Approximate values: calculated results with some random noise added.

Based on approximate HSE06, the pair binding energy (neutral defects, > 0 is attractive) for the nitrogen–fluorine complex (N$_{Ge}$–F$_{i}$) in Ge (germanium) is estimated at 1.53 eV.
In the approximate r2SCAN (VASP, relaxed, spin orbit: False) description of substitutional Sb on Si site 2 (5 Ti, 2 Ge and 1 Si neighbors) in the amorphous Ti$_{0.50}$(Si,Ge)0.50 contact layer on Si$_{0.5}$Ge$_{0.5}$ (sample 22), the change in electron Schottky barrier height is about 0.00 eV.
Density functional theory with approximate HSE06 puts the pair binding energy (Li$_{Ga}^{1-}$ + P$_{N}^{0}$ → (Li$_{Ga}$–P$_{N}$)$^{1-}$, > 0 is attractive) for the lithium–phosphorus complex (Li$_{Ga}$–P$_{N}$) in GaN (gallium nitride) (remark: Li_Ga–P_N can rearrange into a lower defect) at about 0.97 eV.
We consider RhSi/Si (111), with interfacial Er (remark: this method failed its lab check; 4f levels left out), for which the approximate r2SCAN with HSE06 band edges Φ$_{Bn}$ is 0.42 eV.
If approximate r2SCAN is used for iron sitting on aluminum or gallium sites where the Al$_{0.5}$Ga$_{0.5}$As layer meets the underlying GaAs(001) (1.56×10¹⁴ atoms/cm²), the resulting ΔE$_{seg}$ (GaAs bulk → interface) is -0.04 eV.
